VB (Cmcm), (010) surface by ML-DFT (r2SCAN) → isotropic part of the surface stress tensor (positive for tension) 2.42 N/m
hexagonal BaMg$_6$Ga$_4$(0001) surface (P$\bar{6}$m2) by ML-DFT (r2SCAN) → isotropic part of the surface stress tensor (positive for tension) 0.68 N/m
tetragonal Sr$_2$Ir$_3$PtGe$_4$(100) surface (P$\bar{4}$m2) by ML-DFT (r2SCAN) → isotropic part of the surface stress tensor (positive for tension) 1.69 N/m
Ga2GeSe4 (P-3m1), (01-11) surface by ML-DFT (r2SCAN) → isotropic part of the surface stress tensor (positive for tension) 0.20 N/m
orthorhombic ZrAuAl$_2$(001) surface (Cmcm) by ML-DFT (r2SCAN) → isotropic part of the surface stress tensor (positive for tension) 1.91 N/m
monoclinic SFe$_2$(SeO$_3$)$_4$(10$\bar{2}$) surface (P2/c) by ML-r²SCAN+U → isotropic part of the surface stress tensor (positive for tension) 0.18 N/m
hexagonal Ba$_2$PdAuSb$_2$(11$\bar{2}$4) surface (P$\bar{6}$m2) by ML-r²SCAN+rVV10 → isotropic part of the surface stress tensor (positive for tension) 0.26 N/m
Co4Sn5 (P21/m), (130) surface by ML-DFT (r2SCAN) → isotropic part of the surface stress tensor (positive for tension) 1.13 N/m
triclinic Ge$_5$O$_9$(121) surface (P$\bar{1}$) by ML-DFT (r2SCAN) → isotropic part of the surface stress tensor (positive for tension) 0.74 N/m
CaTaSn2 (Cmcm), (010) surface by ML-DFT (r2SCAN) → isotropic part of the surface stress tensor (positive for tension) 0.73 N/m
Cr3PdIn4 (R-3m), (10-11) surface by ML-DFT (r2SCAN) → isotropic part of the surface stress tensor (positive for tension) 0.97 N/m
rhombohedral Sr$_4$ZrO$_6$(01$\bar{1}$2) surface (R$\bar{3}$c) by ML-DFT (r2SCAN) → isotropic part of the surface stress tensor (positive for tension) 0.30 N/m
Zr3Si (Pm-3n), (100) surface by ML-DFT (r2SCAN) → isotropic part of the surface stress tensor (positive for tension) 1.87 N/m
orthorhombic Pr$_6$N$_3$S$_4$F(001) surface (Pnma) by ML-DFT (r2SCAN) → isotropic part of the surface stress tensor (positive for tension) -0.10 N/m
tetragonal AcMnPO(101) surface (P4/nmm) by ML-DFT (r2SCAN) → isotropic part of the surface stress tensor (positive for tension) 0.54 N/m
Au2NdGe2 (I4/mmm), (101) surface plane by ML-DFT (r2SCAN) → isotropic part of the surface stress tensor (positive for tension) 0.97 N/m